Neural-network predictions:

## TlGa2AlAs4 (I-4), (001) surface
ML-r2SCAN results
surface energy: 0.76 J/m2

## Ti2Cu2Al intermetallic (No. 127), (201) surface
ML-r²SCAN+rVV10 results
surface energy: 2.17 J/m2

## sodium lead chloride (NaPb6Cl13) (No. 2), (100) surface
ML-r²SCAN+U+rVV10 results
surface energy: 0.28 J/m2

## holmium iron antimonide (HoFeSb) (No. 216), (100) surface
ML-r2SCAN results
surface energy: 0.96 J/m2

## Zn2Si5N8 (No. 111), (102) surface
ML-r2SCAN results
surface energy: 2.55 J/m2

## Zr2IrFe3 intermetallic (No. 194), (30-31) surface
ML-r2SCAN results
surface energy: 2.40 J/m2

## YPt2In intermetallic (No. 194), (10-11) surface
ML-r2SCAN results
surface energy: 1.37 J/m2

## Mg3La2Ag intermetallic (No. 12), (20-1) surface
ML-r²SCAN+rVV10 results
surface energy: 0.94 J/m2

## C2H12GaN2O11P3 (No. 9), (11-2) surface
ML-r²SCAN+rVV10 results
surface energy: 0.65 J/m2

## Ta4Ra3Si3O10 (No. 21), (111) surface
ML-r2SCAN results
surface energy: 1.08 J/m2

## zirconium platinum phosphide (ZrPtP) (No. 62), (001) surface
ML-r2SCAN results
surface energy: 1.57 J/m2

## Ca4MgGa4Sn5 intermetallic (No. 140), (112) surface
ML-PBEsol results
surface energy: 0.62 J/m2

## radium iron selenide (RaFe2Se3) (No. 6), (110) surface
ML-r²SCAN+rVV10 results
surface energy: 0.58 J/m2

## AlFe3WTa7Hf4 (No. 225), (311) surface
ML-PBEsol results
surface energy: 2.65 J/m2

## In2IrO5 (Cc), (11-1) surface
ML-r2SCAN results
surface energy: 1.30 J/m2

## Bi3Se2S2 (No. 12), (001) surface
ML-r²SCAN+rVV10 results
surface energy: 0.23 J/m2

## ScSbF6 (No. 148), (14-50) surface
ML-r²SCAN+rVV10 results
surface energy: 0.30 J/m2

## In2AsP (I-42d), (102) surface
ML-r2SCAN results
surface energy: 0.67 J/m2

## La2Co2Cu intermetallic (No. 71), (001) surface
ML-r2SCAN results
surface energy: 0.85 J/m2

## Cr7Na8PrBa16O32 (No. 139), (001) surface
ML-r2SCAN results
surface energy: 0.56 J/m2

## CoRh3Zn4 (Im-3m), (211) surface
ML-PBEsol results
surface energy: 2.16 J/m2

## AsCu3 (I4/mmm), (112) surface
ML-r2SCAN results
surface energy: 0.75 J/m2

## rhodium iron silicide (Rh2Fe3Si) (No. 194), (10-12) surface
ML-r2SCAN results
surface energy: 2.19 J/m2

## YAuSb (F-43m), (331) surface
ML-r2SCAN results
surface energy: 0.67 J/m2